- In₀.₅Al₀.₁₂₅Ga₀.₃₇₅As/InAlAs (In content 56.25%) interface, pseudomorphic on InP(001): ML-HSE06 + spin-orbit coupling predicted bandgap of In₀.₅₆₂₅Al₀.₄₃₇₅As 1.29 eV
- HgMgSe (Hg content 50%)/CdS₀.₄₃₇₅Se₀.₁₈₇₅Te₀.₃₇₅ interface, pseudomorphic on GaAs(001): ML-HSE06 + spin-orbit coupling predicted bandgap of CdS₀.₄₃₇₅Se₀.₁₈₇₅Te₀.₃₇₅ 1.09 eV
- Si0.09375Ge0.90625/In0.625Al0.375P on GaAs(110): ML-HSE06 + spin-orbit coupling predicted bandgap of In₀.₆₂₅Al₀.₃₇₅P 1.99 eV
- Hg0.375Zn0.625S0.9375Se0.0625/Si0.34375Ge0.65625 on InP(110): ML-HSE06 + spin-orbit coupling predicted bandgap of Si₀.₃₄₃₇₅Ge₀.₆₅₆₂₅ 0.365 eV
- In0.75Al0.125Ga0.125As/Al0.3125Ga0.6875As0.375Sb0.625 on GaSb(001): ML-HSE06 + spin-orbit coupling predicted bandgap of Al₀.₃₁₂₅Ga₀.₆₈₇₅As₀.₃₇₅Sb₀.₆₂₅ 0.70 eV
- InGaAs (In content 56.25%)/Hg₀.₃₁₂₅Cd₀.₅₆₂₅Mg₀.₁₂₅S interface, pseudomorphic on InP(001): ML-HSE06 + spin-orbit coupling predicted bandgap of Hg₀.₃₁₂₅Cd₀.₅₆₂₅Mg₀.₁₂₅S 1.67 eV
- SiGe (Ge content 40.625%)/SiGe (Ge content 25%) interface, pseudomorphic on GaAs(110): ML-HSE06 + spin-orbit coupling predicted bandgap of Si₀.₇₅Ge₀.₂₅ 0.89 eV
- In0.1875Al0.625Ga0.1875N/In0.125Al0.875N on ZnO(0001): ML-HSE06 + spin-orbit coupling predicted bandgap of In₀.₁₂₅Al₀.₈₇₅N 4.16 eV
- In₀.₃₁₂₅Ga₀.₆₈₇₅As₀.₂₅Sb₀.₇₅/AlAsSb (Sb content 37.5%) interface, pseudomorphic on GaSb(001): ML-HSE06 + spin-orbit coupling predicted bandgap of AlAs₀.₆₂₅Sb₀.₃₇₅ 1.20 eV
- InAsP (P content 37.5%)/InGaSb (In content 6.25%) interface, pseudomorphic on InP(001): ML-HSE06 + spin-orbit coupling predicted bandgap of In₀.₀₆₂₅Ga₀.₉₃₇₅Sb 0.566 eV
- Si0.875Sn0.125/Si0.09375Ge0.90625 on Si(110): ML-HSE06 + spin-orbit coupling predicted bandgap of Si₀.₀₉₃₇₅Ge₀.₉₀₆₂₅ 0.403 eV
- In0.75Al0.1875Ga0.0625As/In0.5Al0.5As0.5625Sb0.4375 on GaSb(001): ML-HSE06 + spin-orbit coupling predicted bandgap of In₀.₅Al₀.₅As₀.₅₆₂₅Sb₀.₄₃₇₅ 0.99 eV
- silicon/SiGe (Ge content 84.375%) interface, pseudomorphic on Si₀.₇₁₈₇₅Ge₀.₂₈₁₂₅(001): ML-HSE06 + spin-orbit coupling predicted bandgap of Si₀.₁₅₆₂₅Ge₀.₈₄₃₇₅ 0.68 eV
- In0.25Ga0.75As0.375Sb0.625/In0.9375Al0.0625As0.875Sb0.125 on InP(110): ML-HSE06 + spin-orbit coupling predicted bandgap of In₀.₉₃₇₅Al₀.₀₆₂₅As₀.₈₇₅Sb₀.₁₂₅ 0.280 eV
- GaAs0.5625Sb0.4375/In0.0625Al0.9375P on GaAs(001): ML-HSE06 + spin-orbit coupling predicted bandgap of In₀.₀₆₂₅Al₀.₉₃₇₅P 1.93 eV
- silicon/SiGe (Ge content 62.5%) interface, pseudomorphic on Si₀.₅Ge₀.₅(001): ML-HSE06 + spin-orbit coupling predicted bandgap of Si₀.₃₇₅Ge₀.₆₂₅ 0.93 eV
- SiGe (Ge content 90.625%)/SiGe (Ge content 53.125%) interface, pseudomorphic on Si(001): ML-HSE06 + spin-orbit coupling predicted bandgap of Si₀.₄₆₈₇₅Ge₀.₅₃₁₂₅ 0.75 eV
- InPSb (Sb content 31.25%)/CdMgS (Cd content 87.5%) interface, pseudomorphic on GaSb(001): ML-HSE06 + spin-orbit coupling predicted bandgap of Cd₀.₈₇₅Mg₀.₁₂₅S 1.99 eV
- GaAs/Al0.0625Ga0.9375As on GaAs(110): ML-HSE06 + spin-orbit coupling predicted bandgap of Al₀.₀₆₂₅Ga₀.₉₃₇₅As 1.38 eV
- In₀.₂₅Ga₀.₇₅As₀.₇₅Sb₀.₂₅/In₀.₁₂₅Al₀.₈₇₅As₀.₃₇₅Sb₀.₆₂₅ interface, pseudomorphic on InP(001): ML-HSE06 + spin-orbit coupling predicted bandgap of In₀.₁₂₅Al₀.₈₇₅As₀.₃₇₅Sb₀.₆₂₅ 1.33 eV
- Si0.25Ge0.75/Si0.28125Ge0.71875 on Si(001): ML-HSE06 + spin-orbit coupling predicted bandgap of Si₀.₂₈₁₂₅Ge₀.₇₁₈₇₅ 0.618 eV
- Al₀.₃₇₅Ga₀.₆₂₅As₀.₃₁₂₅P₀.₃₇₅Sb₀.₃₁₂₅/silicon interface, pseudomorphic on Si₀.₅Ge₀.₅(001): ML-HSE06 + spin-orbit coupling predicted bandgap of Si 0.89 eV
- In₀.₂₅Al₀.₁₂₅Ga₀.₆₂₅N/In₀.₁₈₇₅Al₀.₀₆₂₅Ga₀.₇₅N interface, pseudomorphic on Al₀.₃₇₅Ga₀.₆₂₅N(0001): ML-HSE06 + spin-orbit coupling predicted bandgap of In₀.₁₈₇₅Al₀.₀₆₂₅Ga₀.₇₅N 2.54 eV
- InAlP (In content 75%)/AlAsSb (Sb content 43.75%) interface, pseudomorphic on InP(001): ML-HSE06 + spin-orbit coupling predicted bandgap of AlAs₀.₅₆₂₅Sb₀.₄₃₇₅ 1.55 eV
- In0.5625Ga0.4375As/Al0.25Ga0.75As0.375Sb0.625 on InP(001): ML-HSE06 + spin-orbit coupling predicted bandgap of Al₀.₂₅Ga₀.₇₅As₀.₃₇₅Sb₀.₆₂₅ 0.99 eV
- In0.875Ga0.125As/InP on GaSb(001): ML-HSE06 + spin-orbit coupling predicted bandgap of InP 0.91 eV
- In₀.₈₁₂₅Ga₀.₁₈₇₅As₀.₆₈₇₅P₀.₃₁₂₅/In₀.₈₇₅Al₀.₁₂₅As₀.₄₃₇₅P₀.₅₆₂₅ interface, pseudomorphic on InP(001): ML-HSE06 + spin-orbit coupling predicted bandgap of In₀.₈₇₅Al₀.₁₂₅As₀.₄₃₇₅P₀.₅₆₂₅ 1.16 eV
- GaAsP (P content 25%)/ZnSSe (Se content 56.25%) interface, pseudomorphic on GaAs(001): ML-HSE06 + spin-orbit coupling predicted bandgap of ZnS₀.₄₃₇₅Se₀.₅₆₂₅ 2.52 eV
- Hg0.625Mg0.375S/Al0.6875Ga0.3125As on GaSb(110): ML-HSE06 + spin-orbit coupling predicted bandgap of Al₀.₆₈₇₅Ga₀.₃₁₂₅As 0.73 eV
- Al0.25Ga0.75P/Al0.9375Ga0.0625P on GaP0.625Sb0.375(001): ML-HSE06 + spin-orbit coupling predicted bandgap of Al₀.₉₃₇₅Ga₀.₀₆₂₅P 1.78 eV
- gallium nitride/Mg₀.₃₁₂₅Cd₀.₂₅Zn₀.₄₃₇₅O interface, pseudomorphic on Cd₀.₁₈₇₅Zn₀.₈₁₂₅O(10−10): ML-HSE06 + spin-orbit coupling predicted bandgap of Mg₀.₃₁₂₅Cd₀.₂₅Zn₀.₄₃₇₅O 2.71 eV
- GaAsSb (Sb content 31.25%)/In₀.₆₈₇₅Ga₀.₃₁₂₅As₀.₅₆₂₅Sb₀.₄₃₇₅ interface, pseudomorphic on GaAs₀.₃₇₅Sb₀.₆₂₅(001): ML-HSE06 + spin-orbit coupling predicted bandgap of In₀.₆₈₇₅Ga₀.₃₁₂₅As₀.₅₆₂₅Sb₀.₄₃₇₅ 0.202 eV